Surrogate-model predictions

ML-predicted r2SCAN+rVV10 predicts that the trititanium aluminide (0001) [P6₃/mmc]/ZrIr₃(111) [Pm-3m] interface has a work of separation (WoS) of 5.66 J/m^2.
ML-predicted r2SCAN+rVV10 gives the gallium antimonide (100) [F-43m]/lithium iodide (100) [Fm-3m] interface a work of separation (WoS) of 0.42 J/m^2.
ML-predicted r2SCAN+rVV10 gives the dititanium carbide (100) [Fd-3m]/palladium monotelluride (10-10) [P6₃/mmc] interface a work of separation (WoS) of 2.22 J/m^2.
ML-predicted r2SCAN+rVV10 gives the scandium antimonide (100) [Fm-3m]/scandium diboride (11-20) [P6/mmm] interface a work of separation (WoS) of 1.76 J/m^2.
ML-predicted r2SCAN+rVV10 predicts that the titanium trialuminide (001) [I4/mmm]/copper indium sulfide (101) [I-42d] interface (remark: this method failed a lab check: work of separation) has a work of separation (WoS) of 2.17 J/m^2.
ML-predicted r2SCAN+rVV10 gives the TlErS₂(0001) [R-3m]/BaMg₂P₂(0001) [P-3m1] interface a work of separation (WoS) of 0.32 J/m^2.
ML-predicted r2SCAN+rVV10 gives the hafnium(10-10) [P6₃/mmc]/scandium monotelluride (10-13) [P6₃/mmc] interface a work of separation (WoS) of 2.26 J/m^2.
ML-predicted r2SCAN+rVV10 predicts that the tungsten carbide (10-10) [P-6m2]/lanthanum nitride (100) [Fm-3m] interface (remark: this method failed a lab check: work of separation) has a work of separation (WoS) of 1.77 J/m^2.
ML-predicted r2SCAN+rVV10 gives the scandium trialuminide (110) [Pm-3m]/bismuth oxybromide (001) [P4/nmm] interface (remark: this method failed a lab check: work of separation) a work of separation (WoS) of 0.55 J/m^2.
ML-predicted r2SCAN+rVV10 predicts that the molybdenum dioxide (010) [P2₁/c]/NbPd₃(112) [I4/mmm] interface has a work of separation (WoS) of 2.07 J/m^2.
ML-predicted r2SCAN+rVV10 predicts that the AuSn₄(110) [Ccce]/cobalt(10-11) [P6₃/mmc] interface has a work of separation (WoS) of 2.77 J/m^2.
ML-predicted r2SCAN+rVV10 gives the vanadium aluminum carbide (0001) [P6₃/mmc]/YNi₂(110) [Fd-3m] interface a work of separation (WoS) of 4.46 J/m^2.
ML-predicted r2SCAN+rVV10 predicts that the CaMg₂Sb₂(0001) [P-3m1]/bismuth diselenide (100) [C2/m] interface has a work of separation (WoS) of 0.77 J/m^2.
ML-predicted r2SCAN+rVV10 predicts that the sodium fluoride (100) [Fm-3m]/AlInN₂(010) [Pmc2₁] [wurtzite (10-10)] interface has a work of separation (WoS) of 0.6 J/m^2.
ML-predicted r2SCAN+rVV10 gives the silicon ditelluride (0001) [P-3m1]/indium(001) [I4/mmm] interface a work of separation (WoS) of 0.73 J/m^2.
ML-predicted r2SCAN+rVV10 gives the titanium monoselenide (10-10) [P6₃/mmc]/Ti₅Si₄(101) [P4₁2₁2] interface a work of separation (WoS) of 2.24 J/m^2.
ML-predicted r2SCAN+rVV10 predicts that P4/nmm TaMoN(001) on Cmcm HfSi2(021) has a work of separation (WoS) of 1.57 J/m^2.
ML-predicted r2SCAN+rVV10 gives the barium titanate (110) [P4mm]/selenium(10-10) [P3₁21] interface a work of separation (WoS) of 0.33 J/m^2.
ML-predicted r2SCAN+rVV10 gives P63/mmc Zn(10-10) on P6222 NbSi2(10-11) a work of separation (WoS) of 2.35 J/m^2.
ML-predicted r2SCAN+rVV10 gives Mo(110) on TiO2(101) (rutile structure) (remark: this method failed a lab check: a work of adhesion's change between two substrates) an interfacial cleavage energy of 2.5 J/m^2.
ML-predicted r2SCAN+rVV10 gives I4/mmm TaNi2(110) on R-3m Bi(0001) a work of separation (WoS) of 1.53 J/m^2.
ML-predicted r2SCAN+rVV10 predicts that the magnesium bismuthate (110) [P4₂/mnm]/thallium bromide (110) [Pm-3m] interface has a work of separation (WoS) of 0.78 J/m^2.
ML-predicted r2SCAN+rVV10 gives the nickel monoboride (010) [Cmcm]/aluminum(100) [Fm-3m] interface a work of separation (WoS) of 3.05 J/m^2.
ML-predicted r2SCAN+rVV10 gives the Ti₂AlN(0001) [P6₃/mmc]/lanthanum hexaboride (111) [Pm-3m] interface a work of separation (WoS) of 4.15 J/m^2.
ML-predicted r2SCAN+rVV10 gives the niobium diselenide (0001) [P6₃/mmc]/cuprous ferrite (01-12) [R-3m] interface (remark: this method failed a lab check: work of separation) a work of separation (WoS) of 0.6 J/m^2.
ML-predicted r2SCAN+rVV10 gives the CaAg(010) [Cmcm]/niobium(110) [Im-3m] interface a work of separation (WoS) of 1.87 J/m^2.
ML-predicted r2SCAN+rVV10 gives the dinickel silicide (001) [Pnma]/palladium silicide (11-21) [P-62m] interface a work of separation (WoS) of 3.13 J/m^2.
ML-predicted r2SCAN+rVV10 predicts that the lanthanum tristannide (100) [Pm-3m]/barium hexafluorogermanate (01-12) [R-3m] interface (remark: this method failed a lab check: work of separation) has a work of separation (WoS) of 1.18 J/m^2.
ML-predicted r2SCAN+rVV10 gives the tantalum disilicide (0001) [P6₄22]/silica(01-11) [P3₂21] interface (remark: this method failed a lab check: work of separation) a work of separation (WoS) of 1.96 J/m^2.
ML-predicted r2SCAN+rVV10 predicts that the protactinium nitride (111) [Fm-3m]/MgMoN₂(0001) [P6₃/mmc] interface (remark: this method failed a lab check: work of separation) has a work of separation (WoS) of 2.13 J/m^2.
ML-predicted r2SCAN+rVV10 gives the iridium oxide (110) [P4₂/mnm]/palladium diantimonide (110) [Pa-3] interface a work of separation (WoS) of 2.14 J/m^2.
ML-predicted r2SCAN+rVV10 predicts that the nickel ditelluride (0001) [P-3m1]/zinc(0001) [P6₃/mmc] interface has a work of separation (WoS) of 0.73 J/m^2.